Machine-learning estimates, not calculations

| formula | space group | case | functional | remark | result |
|---|---|---|---|---|---|
| diamond cubic silicon | - | Fe–Pd complex (Fe_{i}–Pd_{Si}) | ML-HSE06 | - | binding energy Eb (> 0 is attractive) for Pd_{Si} (q = 0) + Fe_{i} (q = +1) ⇌ (Pd_{Si}-Fe_{i}) (q = +1) 0.71 eV |
| h-boron nitride | P63/mmc | Cu–O complex (Cu_{i}–O_{N}) | ML-HSE06 | - | binding energy Eb (> 0 is attractive) for O_{N} (q = +1) + Cu_{i} (q = +1) ⇌ (O_{N}-Cu_{i}) (q = +2) -1.96 eV |
| w-aluminum nitride | - | Cl–Be complex (Cl_{N}–Be_{Al}) | ML-predicted HSE06 | shallow levels aren't counted | (+1/-1) level relative to the valence band maximum 5.32 eV |
| monoclinic gallia | - | O–Nb complex (O_{i}–Nb_{Ga}) | estimated HSE06 | - | binding energy Eb (> 0 is attractive) for Nb_{Ga} (q = +2) + O_{i} (q = 0) ⇌ (Nb_{Ga}-O_{i}) (q = +2) 0.36 eV |
| hafnium dioxide | Pca21 | Si–P complex (Si_{Hf}–P_{O}) | estimated HSE06 | shallow levels aren't counted | (+5/+3) level's depth below the conduction band minimum 3.93 eV |
| monoclinic zirconium oxide | - | O–Ga complex (O_{i}–Ga_{Zr}) | ML-estimated HSE06 | shallow levels aren't counted | (+1/0) level relative to the valence band maximum 1.39 eV |
| C | Fd-3m | La on C's site next to interstitial Mn | ML-predicted HSE06 | - | binding energy Eb (> 0 is attractive) for La_{C} (q = -1) + Mn_{i} (q = +1) ⇌ (La_{C}-Mn_{i}) (q = 0) 2.86 eV |
| wurtzite zinc(II) oxide | P63mc | diffusion of the Ti_{Zn}-Va_{Zn} complex, neutral charge state | ML-estimated r2SCAN | - | migration barrier 1.54 eV |
| anatase titania | I41/amd | Sr–Sc complex (Sr_{Ti}–Sc_{Ti}) | ML-HSE06 | shallow levels aren't counted | (0/-1) level relative to the valence band maximum 1 eV |
| zinc blende cadmium telluride | F-43m | W diffusing interstitially, 4+ charge state | ML-HSE06 | - | migration barrier 1.43 eV |
| theta-aluminium oxide | - | Fe–C complex (Fe_{i}–C_{O}) | surrogate HSE06 | shallow levels aren't counted | (0/-1) level's depth below the conduction band minimum 1.66 eV |
| hexagonal La2O3 | P-3m1 | P on O's site next to a vacancy of O | estimated HSE06 | shallow levels aren't counted | (+8/+7) level relative to the valence band maximum 0.31 eV |